# Machine-learning estimates

| crystal | symmetry | functional | result |
|---|---|---|---|
| NbZn2 | Cmcm | ML-r2SCAN | max. plasma freq. 4.36 eV |
| SrZnAl2S5 | P2_1 | ML-r2SCAN shifted to the HSE06 gap | energy at which direct absorption first reaches 1 per micrometre 4.45 eV |
| C9H6BrClO | P2_1/c | ML-r2SCAN with spin–orbit coupling | energy separation of the spin-split valence bands 0.00 meV |
| LuCoGa5 | P4/mmm | ML-r2SCAN | total DOS at the Fermi energy calculated with SOC 0.260 per eV per atom |